1L-antimonene supported on Ni (111)
functional: ML-r2SCAN+rVV10
work per unit area to rigidly separate the interface: 1.6 J m-2

a-As<sub>8</sub>Te<sub>86</sub>S<sub>6</sub> (at.%)
functional: ML-r2SCAN+D3
remark: a learned potential made the glass
energy of formation: 0.1 eV per atom

Hf<sub>3</sub>Te<sub>2</sub> [No. 139]
functional: ML-r2SCAN+rVV10
α<sub>V</sub>/3 at 300 K: 10 ppm/°C

Ni<sub>5</sub>Al<sub>2</sub>Ge (112) surface [No. 139]
functional: ML-r²SCAN
E<sub>vac</sub> − E<sub>F</sub>: 4.6 eV

Ta<sub>12</sub>GeMoO<sub>35</sub> [No. 5]
functional: ML-HSE06
predicted electronic band gap: 4.1 eV

a-Cu<sub>13</sub>Fe<sub>8</sub>C<sub>79</sub> (at.%, 3.281 g/cc)
functional: ML-r2SCAN+rVV10
remark: a learned potential made the glass
Young's modulus E: 560 GPa

YSc<sub>2</sub>Rh (131) surface [No. 63]
functional: ML-r²SCAN
specific surface energy: 1.2 J m-2

Ti<sub>3</sub>Cu<sub>4</sub>InGe<sub>4</sub> (0001) surface [No. 160]
functional: ML-r²SCAN
r2SCAN-calculated sulfur adsorption energy ΔE_S: -1.0 eV

hexagonal Al₄SiC₄, aluminum-site praseodymium
functional: ML-HSE06
remark: further charges may be stable; 4f levels left out
(+1/0) charge transition level above the VBM: 0.3 eV

WCoPt<sub>2</sub> [No. 139]
functional: ML-r²SCAN
enthalpy of formation: -0.2 eV per atom

ordered InAs<sub>0.75</sub>P<sub>0.25</sub> [No. 25], Zr<sub>In</sub> defect
functional: ML-HSE06
remark: further charges may be stable
(+1/0) charge transition level above the VBM: 0.6 eV

a-La<sub>2</sub>O<sub>3</sub>–Al<sub>2</sub>O<sub>3</sub>–SiO<sub>2</sub>–TiO<sub>2</sub> (28.3 mol% La<sub>2</sub>O<sub>3</sub>, 29.1 mol% Al<sub>2</sub>O<sub>3</sub>, 34.6 mol% SiO<sub>2</sub>, 7.9 mol% TiO<sub>2</sub>)
functional: an ML model of a learned potential
mass density: 4.2 g/cc